Source of all values: a machine-learned model estimating the named method's output, not calculations or measurements. Some random noise has been added.

For the work of separation (relaxed, with the impurity staying on whichever surface gives the lower energy) for tetragonal zirconia-type ZrO2(001) coated with Mo(110), with C at 1/3 monolayer coverage at the boundary (remark: not checked against measurements), the ML-predicted r2SCAN value is 1.05 J/m².
In ML-predicted r2SCAN+rVV10, the relaxed interfacial work of separation associated with the Ag(001)/W-ended tungsten carbide-type WC(0001) junction incorporating 3.4e14 S atoms per square centimetre (remark: this method has passed no lab check, and failed one on pairs that react) is 1.3 J/m².
Within ML-predicted r2SCAN, the interfacial work of separation (both surfaces relaxed, impurity retained by the one that binds it more strongly) for the interface between CuZn(110) and N-ended TaN(0001) (tungsten carbide structure) containing 12.8 atoms of B per square nanometre (remark: not checked against measurements) comes to 1.8 J/m².
Our ML-predicted r2SCAN+rVV10 estimate of the work of separation (relaxed, with the impurity staying on whichever surface gives the lower energy) for the Al3Sc(111)/TaN(001) (rock salt structure) stack with Cl at a dose of 7.6e14 cm^-2 between the layers (remark: this method has passed no lab check, and failed one on pairs that react) is about 1.1 J/m².
ML-predicted r2SCAN+rVV10 puts the work of separation for AlF3(01-12) (rhombohedral trifluoride structure) covered first with Mn impurities at 7.3e14 cm⁻² and then with Sn(100) (remark: this method failed a lab check: a work of adhesion's change between two substrates) at about 0.30 J/m².
[ML-predicted r2SCAN+rVV10] The relaxed film-substrate work of separation for the NiAl(110)/Ni2B(112) (CuAl2 structure) interface with N at a dose of 3.5e14 cm^-2 (remark: this method has passed no lab check, and failed one on pairs that react) is 2.8 J/m2.
If you need the separation energy per unit area (after relaxation, impurity kept on the side that minimizes the energy) for Be(0001) on B-ended TaB2(0001) (aluminium diboride structure) with S at 0.31 monolayer coverage between them (remark: this method has passed no lab check, and failed one on pairs that react), ML-predicted r2SCAN+rVV10 gives 0.84 J/m2.
If you need the relaxed work of separation (cost per unit area of detaching the film, with the impurity on the more favourable face) for Ta(110) bonded to rock salt-type TiN(001) with F at 2/3 monolayer coverage in between (remark: this method has passed no lab check, and failed one on pairs that react), ML-predicted r2SCAN+rVV10 gives 0.89 J/m2.
Estimated interfacial work of separation for the CuPd(110)/anti-anatase-type Mo2N(001) interface after the addition of an amount of F equivalent to 1/2 ML (remark: not checked against measurements) (ML-predicted r2SCAN): 1.0 J/m2.
As for K(110) on Ti-ended 211 MAX-type Ti2AlN(0001) with 1.3e15 atoms/cm² of Mn where the two meet (remark: not checked against measurements), the relaxed adhesion energy (work per area to split the interface, minimized over which surface keeps the impurity) with ML-predicted r2SCAN comes out at about 1.10 J/m2.
The ML-predicted r2SCAN+rVV10 number for the interfacial work of separation of Pb(111)/AlF3(01-12) (rhombohedral trifluoride structure) with 8.3 atoms of C per square nanometre between film and substrate (remark: this method failed a lab check: a work of adhesion's change between two substrates) is 0.4 J/m².
